Within ML-r2SCAN meta-GGA, Sr₂Sc₂In (No. 12) is found to have an elastic stiffness constant C33 of 52 GPa. Ba₂SrTi₃AlV (No. 123) was studied in ML-r2SCAN meta-GGA, where its elastic stiffness constant C33 equals 43 GPa. Within ML-r2SCAN meta-GGA, SrPdGaSi2 (I-4m2) is found to have an elastic stiffness constant C33 of 168 GPa. Y6As3NbS2 (C2/m) was studied in ML-r2SCAN meta-GGA, where its elastic stiffness constant C33 equals 148 GPa. Within ML-r2SCAN meta-GGA, Mg₃Ru₃Ge₂Si (No. 189) is found to have an elastic stiffness constant C33 of 193 GPa. Within ML-r2SCAN meta-GGA, Sc₂Hf₃Si₄ (No. 62) is found to have an elastic stiffness constant C33 of 227 GPa. Within ML-r2SCAN meta-GGA, LaPtNi2C (Imm2) is found to have an elastic stiffness constant C33 of 233 GPa. SrCaPd₄In₂ (No. 187) was studied in ML-r2SCAN meta-GGA, where its elastic stiffness constant C33 equals 54 GPa. Within ML-r2SCAN+rVV10, Ba3SnBi2SbAs (Pmmn) is found to have an elastic stiffness constant C33 of 58 GPa. LaYFe₆ (No. 10) was studied in ML-r2SCAN meta-GGA, where its elastic stiffness constant C33 equals 153 GPa. Within ML-r2SCAN meta-GGA, WN₂ (No. 187) is found to have an elastic stiffness constant C33 of 613 GPa. Within ML-r2SCAN meta-GGA, Y6CS5 (C2/m) is found to have an elastic stiffness constant C33 of 160 GPa. Mg₄Zn₂Ga₂Sb₂Au (No. 11) was studied in ML-r2SCAN meta-GGA, where its elastic stiffness constant C33 equals 95 GPa. Within ML-r2SCAN meta-GGA, Sr₂Zn₆BiAs₃Au₂ (No. 166) is found to have an elastic stiffness constant C33 of 105 GPa. Within ML-r2SCAN meta-GGA, NaSr₂C₆S₂ (No. 160) is found to have an elastic stiffness constant C33 of 97 GPa. Within ML-r2SCAN meta-GGA, LiRaBS3 (P21/c) is found to have an elastic stiffness constant C33 of 63 GPa.